These calculated values have been blurred a little, so none is exact.

In the approximate r2SCAN+rVV10 with HSE06 band edges description of a vertical ZrSeS/W0.75Mo0.25Te2 heterostructure of monolayers (remark: unreliable, as it has next to no gap), the conduction-band offset (ZrSeS minus Mo0.25W0.75Te2) is about -1.49 eV.
The conduction-band offset (CaI2 minus MoSe2) that approximate r2SCAN+rVV10 with HSE06 band edges assigns to a vertical calcium iodide/molybdenum diselenide heterostructure of monolayers is 1.9 eV.
For a vertical lead iodide/zirconium triselenide heterostructure of monolayers, we find the approximate r2SCAN+rVV10 with HSE06 band edges conduction-band offset (PbI2 minus ZrSe3) to be 0.00 eV.
The predicted conduction-band offset (WSeS minus Mo0.75W0.25Te2) for WSeS on Mo0.75W0.25Te2, using approximate r2SCAN+rVV10 with HSE06 band edges, is about -0.2 eV.
At the approximate r2SCAN+rVV10 with HSE06 band edges level, the conduction-band offset (InOBr minus GaS) for a vertical indium oxybromide/gallium(II) sulfide heterostructure of monolayers is -0.40 eV.
Approximate r2SCAN+rVV10 with HSE06 band edges predicts the conduction-band offset (LaOBr minus WS2) for a vertical lanthanum oxybromide/tungsten disulfide heterostructure of monolayers to be 1.4 eV.
If approximate r2SCAN+rVV10 with HSE06 band edges is used for InOCl on InSe, the resulting conduction-band offset (InOCl minus InSe) is about -0.1 eV.
According to approximate r2SCAN+rVV10 with HSE06 band edges, the conduction-band offset (GeI2 minus HfS3) for a vertical germanium diiodide/hafnium trisulfide heterostructure of monolayers equals 0.6 eV.
The table lists the approximate r2SCAN+rVV10 with HSE06 band edges conduction-band offset (In2Se3-oct minus SbI3) for In2Se3-oct on SbI3 as about -1.25 eV.
Evaluating the conduction-band offset (HfS2 minus PbFI) for a vertical hafnium disulfide/PbFI heterostructure of monolayers with approximate r2SCAN+rVV10 with HSE06 band edges gives about -0.97 eV.
Modelling LaOBr on ZrNCl with approximate r2SCAN+rVV10 with HSE06 band edges, one finds that the conduction-band offset (LaOBr minus ZrNCl) is about 2.26 eV.
Approximate r2SCAN+rVV10 with HSE06 band edges conduction-band offset (Sb2Te3 minus SnS2) for a vertical antimony telluride/tin disulfide heterostructure of monolayers (remark: unreliable, as it has next to no gap): -0.21 eV.
[approximate r2SCAN+rVV10 with HSE06 band edges] The conduction-band offset (PbO minus Sb2Te2Se) for PbO on Sb2Te2Se is about 2.08 eV.
